Rough figures, taken from calculations and perturbed at random

| Compound | System | Theory | Result |
|---|---|---|---|
| silicon | Ga on Si's site next to Pt on Si's site | approximate HSE06 | complex binding energy, Ga_Si(-1) + Pt_Si(+1) → Ga_Si–Pt_Si(0) 0.94 eV |
| α-quartz SiO2 | Al_Si-S_O complex | approximate HSE06 | energy released by the reaction Al_Si(-1) + S_O(0) → Al_Si–S_O(-1) 0.28 eV |